* Bi<sub>24</sub>IrRh<sub>3</sub> (P4/mmm, #123): ML-DFT (r2SCAN) R at λ = 633 nm 68.7 %
* Ti2Mg3 (I4/mmm): ML-DFT (r2SCAN) interband imaginary permittivity ε″ at 0.75 eV 44.9
* SiTiSe<sub>4</sub> (C2/m, #12): ML-r2SCAN+rVV10 ν 0.246
* ordered Mg<sub>0.5</sub>Cd<sub>0.5</sub>Te<sub>0.5</sub>S<sub>0.5</sub> (R3m, #160): ML-r2SCAN+rVV10 elastic constant C<sub>44</sub> 14.4 GPa
* TiAlTaO6 (P42nm): ML-DFT (r2SCAN) magnitude of the hydrostatic piezoelectric coefficient d<sub>h</sub> 1.50 pC/N
* Y<sub>3</sub>Nb (P2/m, #10): ML-DFT (r2SCAN) interband imaginary permittivity ε″ at 3 eV 12.2
* Ba<sub>3</sub>Cu<sub>3</sub>Pb<sub>3</sub>W<sub>3</sub>O<sub>19</sub> (P1, #1): ML-DFT (r2SCAN) bulk/shear modulus ratio 2.08
* AgHgI<sub>2</sub> (P-1, #2): ML-r2SCAN+rVV10 shifted to the HSE06 gap direct-transition absorption onset at α = 1 × 10⁴ cm⁻¹ 2.71 eV